Surrogate-model predictions for materials that may not exist:

an ML model of a dielectric-dependent hybrid + SOC run on junction between β-(AlxGa1−x)2O3 (x = 0.125) and β-Ga2O3, coherently strained to (−201)-oriented β-Al1.25In0.25Ga0.5O3 (remark: this method failed a lab check) finished: ΔEv (β-Al0.25Ga1.75O3 relative to β-Ga2O3) = -0.03 eV
ML-r²SCAN+U run on Ba2AlCr2F11 (P3_2) finished: CBM effective mass = 28 m_e
ML-r²SCAN+rVV10 run on Sn2Hg10Ge3Te10 (Pmc2_1) finished: E_form = -0.09 eV/atom
ML-r²SCAN with hybrid band edges run on 4H-SiC with an a-Ti0.9N0.1O2.05 overlayer (remark: a learned potential made the glass; this method failed a lab check) finished: electron tunneling barrier = -0.35 eV
ML-r²SCAN+rVV10 with HSE06 band edges run on monolayer PtS2 on TiTe2 (remark: this method failed a lab check) finished: n-type SBH = 0.79 eV
ML-r²SCAN run on Nb3Pt on an AlN (0001) substrate finished: γ_int = 2.30 J/m^2
ML-r²SCAN run on Lu16HfZr15O56 (Cm) finished: CBM effective mass = 2.02 m_e
ML-r²SCAN run on MgZnTe2(112) surface (P-4m2) finished: IP = 5.75 eV
ML-r²SCAN run on Cr2Ni3Pt3 (Pmmm) finished: electrical resistivity at 300 K = 14.9 μΩ-cm
an ML model of a dielectric-dependent hybrid + SOC run on junction between β-(AlxIn1−x)2O3 (x = 0.75) and β-(InxGa1−x)2O3 (x = 0.125), coherently strained to (001)-oriented β-Al0.5Ga1.5O3 (remark: this method failed a lab check) finished: ΔEc (β-In0.25Ga1.75O3 relative to β-Al1.5In0.5O3) = -0.95 eV
ML-r²SCAN+rVV10 run on Ta3N5 (110) covered by Ta (110) (remark: this method failed a lab check) finished: interfacial work of separation = 3.03 J/m^2
ML-r²SCAN on a learned potential's paths run on diiron nitride (Fe2N) (Pbcn), N vacancy diffusion, path: the easiest finished: barrier height for migration = 1.42 eV
ML-r²SCAN run on AuP2 (Pa-3) finished: electrical resistivity at 300 K = 32.8 μΩ-cm
ML-r²SCAN run on Sr2O(CN2) (Pnma), (100) surface plane finished: γ_surf = 0.59 J/m^2
ML-r²SCAN run on SrCaBiSi2O2N2F5 (I-4) finished: predicted band gap Eg = 3.69 eV
ML-r²SCAN run on BaTiGe3O9 (P-6c2) finished: static k value = 12.5